Neural-network predictions for real and hypothetical materials (not simulated directly)

[ML-r2SCAN+rVV10 shifted to the HSE06 gap] GeSi8C9 (P21/c): Δn(λ → ∞) = 0.024
[ML-DFT (r2SCAN)] Ta2Ni9Al (P4/mmm): ε_2 at 3 eV excluding the intraband (Drude) term = 22